Surrogate-model predictions for possibly hypothetical materials.

formula	space group	method	remark	κ_ph,min [W/(m·K)]
Hf3Zr2Ni2	C2/m	ML-DFT-r2SCAN	probably metallic, and in good metals electrons carry most of the heat	0.643
K2HfSn2O7	C2/c	ML-DFT-r2SCAN	-	1.04
tetragonal Mg3PdPt2	P4/mmm, no. 123	ML-DFT-r2SCAN	probably metallic, and in good metals electrons carry most of the heat	0.83
tetragonal BaCoPdAs2	I-4m2, no. 119	ML-DFT-r2SCAN	probably metallic, and in good metals electrons carry most of the heat	0.598
triclinic Rb2Cr2Ag4As2Se5	P-1, no. 2	ML-DFT-r2SCAN	-	0.364
triclinic SrCr(SeO3)2	P1, no. 1	ML-DFT-r2SCAN	-	0.815
orthorhombic ordered Hf1.5Zr0.5Si	Fmm2, no. 42	ML-DFT-r2SCAN	probably metallic, and in good metals electrons carry most of the heat	0.94
Ba3Sc2S5F2	I4/mmm	ML-DFT-r2SCAN	-	0.733
tetragonal Ca2PdGa7	P4mm, no. 99	ML-DFT-r2SCAN	probably metallic, and in good metals electrons carry most of the heat	0.667
hexagonal Hf6RhAl2	P-62m, no. 189	ML-DFT-r2SCAN	probably metallic, and in good metals electrons carry most of the heat	0.692
triclinic AuInHfF6	P-1, no. 2	ML-DFT-r2SCAN	-	0.483
La6ZnFe5	Immm	ML-DFT-r2SCAN	probably metallic, and in good metals electrons carry most of the heat	0.422
Y2IrAs	P21/m	ML-DFT-r2SCAN	probably metallic, and in good metals electrons carry most of the heat	0.647
tetragonal MoNi3Pt4	I4/mmm, no. 139	ML-DFT-r2SCAN	probably metallic, and in good metals electrons carry most of the heat	0.97
monoclinic In2Zn5O12	Pm, no. 6	ML-r2SCAN+U	-	1.20
Hf2Al12ZnRh3W4	Pm	ML-DFT-r2SCAN	probably metallic, and in good metals electrons carry most of the heat	1.08
orthorhombic Li3TbMg3Si2Ru3	Pmma, no. 51	ML-DFT-r2SCAN	probably metallic, and in good metals electrons carry most of the heat	1.01
tetragonal ScIrGa6	P4/mmm, no. 123	ML-DFT-r2SCAN	probably metallic, and in good metals electrons carry most of the heat	0.672
trigonal Mg6Rh2Mn	P-3m1, no. 164	ML-DFT-r2SCAN	probably metallic, and in good metals electrons carry most of the heat	0.92
monoclinic TiV6O17	C2/m, no. 12	ML-DFT-r2SCAN	-	1.22
orthorhombic TiRuPdPt	Pmmm, no. 47	ML-DFT-r2SCAN	probably metallic, and in good metals electrons carry most of the heat	1.12
tetragonal Ba2Sr2La3In	P4/mmm, no. 123	ML-DFT-r2SCAN	probably metallic, and in good metals electrons carry most of the heat	0.248
Pd6Ge2As	P-62m	ML-DFT-r2SCAN	probably metallic, and in good metals electrons carry most of the heat	0.782
tetragonal La2Ir3PdGe4	P-4m2, no. 115	ML-DFT-r2SCAN	probably metallic, and in good metals electrons carry most of the heat	0.613
tetragonal ScZnSn2	P4/nmm, no. 129	ML-DFT-r2SCAN	probably metallic, and in good metals electrons carry most of the heat	0.612
ZrPt5Al	P4/mmm	ML-DFT-r2SCAN	probably metallic, and in good metals electrons carry most of the heat	0.818
trigonal Sr3Mg2Cu2As4	P-3m1, no. 164	ML-DFT-r2SCAN	-	0.741
monoclinic Ba2RhPt	P2_1/m, no. 11	ML-DFT-r2SCAN	probably metallic, and in good metals electrons carry most of the heat	0.320
MgCdZn2O4	Pmn21	ML-DFT-r2SCAN	-	1.11
cubic IrAl7	Fm-3m, no. 225	ML-DFT-r2SCAN	probably metallic, and in good metals electrons carry most of the heat	1.16
tetragonal Ba4Ru3S10	I4/mmm, no. 139	ML-DFT-r2SCAN	probably metallic, and in good metals electrons carry most of the heat	0.687
orthorhombic CsZr2(PO4)3	Cmm2, no. 35	ML-DFT-r2SCAN	-	1.28